Machine-learning estimates, not calculations

The 1NN complex of a single Al atom replacing Sr with Fe substituting for Ti in tetragonal SrTiO3 was studied in estimated HSE06 (remark: shallow levels aren't counted), where its +2/+1 transition level relative to the CBM (downward) equals 2.54 eV. Ag on Si's site next to As on C's site in 4H-SiC was studied in ML-HSE06 (remark: shallow levels aren't counted), where its ε(+1/0) measured down from the conduction band edge equals 2.65 eV.